Estimated by a model fitted to DFT

cubic InSb(100) with an orthorhombic CaTi₂O₄(001) overlayer
functional: ML-r2SCAN+rVV10
remark: this method failed a lab check: work of separation
work per unit area to separate the interface into two free surfaces: 1.3 J/m2

Th3P4-type Th₃Sb₄(110) with a cubic Cu₃Au(100) overlayer
functional: ML-r2SCAN+rVV10
remark: this method failed a lab check: work of separation
work per unit area to separate the interface into two free surfaces: 2.35 J/m2

cubic MgTe₂(100) with a calcium ferrite-type SrIn₂O₄(001) overlayer
functional: ML-r2SCAN+rVV10
work per unit area to separate the interface into two free surfaces: 0.96 J/m2

P21/m ZrTe3(001) on Pm-3m BaZrO3(100)
functional: ML-r2SCAN+rVV10
remark: this method failed a lab check: work of separation
work per unit area to separate the interface into two free surfaces: 0.46 J/m2

tetragonal CoSn₂(101) with a cubic CoSi₂(110) overlayer
functional: ML-r2SCAN+rVV10
work per unit area to separate the interface into two free surfaces: 2.16 J/m2

tetragonal LaOF(100) with a tetragonal BaMoO₄(001) overlayer
functional: ML-r2SCAN+rVV10
work per unit area to separate the interface into two free surfaces: 0.58 J/m2

face-centered cubic Pd(100) with a hexagonal TaS₂(0001) overlayer
functional: ML-r2SCAN+rVV10
work per unit area to separate the interface into two free surfaces: 2.02 J/m2

3C-Ag(100) with a hexagonal Pt₂B(0001) overlayer
functional: ML-r2SCAN+rVV10
work per unit area to separate the interface into two free surfaces: 2.91 J/m2

face-centered cubic Pd(100) with a trigonal NiTe₂(0001) overlayer
functional: ML-r2SCAN+rVV10
work per unit area to separate the interface into two free surfaces: 2.42 J/m2

interface between Pb(001) and YB₆(111)
functional: ML-r2SCAN+rVV10
remark: this method has passed no lab check, and failed one on pairs that react
reversible work per unit area to separate the interface into two free surfaces: 0.71 J/m2

tetragonal Hf₃Te₂(001) with an AlB2-type YbSi₂(112̄0) overlayer
functional: ML-r2SCAN+rVV10
work per unit area to separate the interface into two free surfaces: 0.57 J/m2

monoclinic LaTaO₄(001) with an orthorhombic P(010) overlayer
functional: ML-r2SCAN+rVV10
work per unit area to separate the interface into two free surfaces: 0.48 J/m2

face-centered cubic Al(100) with a GdFeO3-type SrRuO₃(100) overlayer
functional: ML-r2SCAN+rVV10
work per unit area to separate the interface into two free surfaces: 2.29 J/m2

Pm-3m VIr3(111) on Fd-3m Si(100)
functional: ML-r2SCAN+rVV10
remark: this method failed a lab check: work of separation
work per unit area to separate the interface into two free surfaces: 3.63 J/m2

orthorhombic PdS₂(001) with a tetragonal PrOCl(001) overlayer
functional: ML-r2SCAN+rVV10
work per unit area to separate the interface into two free surfaces: 0.37 J/m2

rhombohedral NaLuS₂(101̄4) with a tetragonal YSi₂(001) overlayer
functional: ML-r2SCAN+rVV10
remark: this method failed a lab check: work of separation
work per unit area to separate the interface into two free surfaces: 0.76 J/m2